Please note that all values here are machine-learned estimates of the indicated method's results, not actual calculations or measurements. Some random noise has been added.

For a system consisting of Ni (111) on WO3 (010) with 7.2 atoms of N per square nanometre trapped beneath the film (remark: not checked against measurements), the estimated r2SCAN impurity-modified work of separation is about 0.1 J/m².
Result for Mg (0001) bonded to Ti-terminated Ti2AlN (0001) with 5.0e14 atoms/cm² of H in between (remark: this method has passed no lab check, and failed one on pairs that react), estimated r2SCAN+rVV10 level, work of separation (relaxed separated slabs minus the joined interface, per unit area, with the impurity on its preferred side): about 2.0 J/m².
The value we adopt for the estimated r2SCAN+rVV10 relaxed work of separation (cost per unit area of detaching the film, with the impurity on the more favourable face) of a layer of Rh (111) on a substrate of SrHfO3 (001) with 10.6 atoms of Mn per square nanometre sandwiched between them (remark: this method failed a lab check: a work of adhesion's change between two substrates) is 2.28 J/m².
We report the estimated r2SCAN interfacial work of separation (both surfaces relaxed, impurity retained by the one that binds it more strongly) for the Pt (111)/α-cristobalite-type SiO2 (001) interface with 8.3e14 P atoms per square centimetre (remark: not checked against measurements) as 1.6 J/m².
Result for the Cu (111)/LiNbO3 (11-20) interface with 1/4 ML of O (remark: not checked against measurements), estimated r2SCAN level, interfacial work of separation: 0.91 J/m².
The estimated r2SCAN data give the work of separation (relaxed separated slabs minus the joined interface, per unit area, with the impurity on its preferred side) for the Co (0001)/Ti-terminated PbTiO3 (100) boundary decorated with 6.1 atoms/nm² of Cr (remark: not checked against measurements) as about 2.3 J/m².
Estimated r2SCAN | Rh (111) in contact with PdCoO2 (01-12) across an interface containing O at 1/4 monolayer coverage (remark: not checked against measurements) | relaxed work of separation | 1.04 J/m²
Density functional theory with estimated r2SCAN puts the relaxed separation work (lower of the values for leaving the impurity on the film or on the substrate) for Zn (0001) bonded to C-terminated WC (0001) with 13.7 H atoms per square nanometre in between (remark: not checked against measurements) at 0.23 J/m².
At the estimated r2SCAN+rVV10 level, the work of separation after relaxation for a layer of TiN (001) on a substrate of Mo2C (111) with 13.6 Mn atoms per square nanometre sandwiched between them (remark: this method has passed no lab check, and failed one on pairs that react) is about 4.6 J/m².
What does estimated r2SCAN give for the relaxed work of adhesion of a film of W (110) on LaScO3 (100) with 1.3e15 atoms/cm² of Cl at the interface (remark: not checked against measurements)? 0.69 J/m².
The estimated r2SCAN+rVV10 result for the relaxed separation work of CaF2 (111) covered first with a sheet density of 5.9e14 H atoms per cm² and then with Cr (110) (remark: this method failed a lab check: a work of adhesion's change between two substrates) is about 0.3 J/m².
With the estimated r2SCAN+rVV10 functional, the relaxed work of separation (impurity left on the energetically preferred surface) for the Ag (001)/Mo2C (111) junction incorporating a sheet density of 3.1e14 H atoms per cm² (remark: this method has passed no lab check, and failed one on pairs that react) works out to 2.2 J/m².
Checked the estimated r2SCAN+rVV10 relaxed film-substrate work of separation for the La (111)/Al-terminated Ti3AlC2 (0001) junction incorporating 4.7 atoms/nm² of B (remark: this method has passed no lab check, and failed one on pairs that react) and got 2.2 J/m².
The estimated r2SCAN+rVV10 result for the relaxed work of adhesion of N-terminated Ta2N (-12-11) covered first with S impurities at 3.9e14 cm⁻² and then with Li (110) (remark: this method has passed no lab check, and failed one on pairs that react) is 2.0 J/m².
Estimated r2SCAN predicts the interfacial work of separation (both surfaces relaxed, impurity retained by the one that binds it more strongly) for the La (111)/TaC (110) stack with 1.2e15 Cl atoms per square centimetre between the layers (remark: not checked against measurements) to be about 1.9 J/m².
